# Surrogate-model predictions

Within ML-r2SCAN+rVV10 with HSE06 band edges, antiperovskite Sr3BiN (110) with a tetragonal Mo5Ge3 (101) overlayer (remark: this method failed a lab check) is found to have a Schottky barrier height for electrons of 0.48 eV.

Within ML-r2SCAN+rVV10, a-(HfO2)0.647(Al2O3)0.124(ZrO2)0.176(Ta2O5)0.053 (remark: a learned potential made the glass) is found to have a ρ of 7.76 g/cc.